Estimated by a model fitted to DFT

[ML-estimated r2SCAN+rVV10] ZnSnP2(110) [I-42d]/InS(100) [Pnnm]: interface separation energy = 0.57 J m⁻²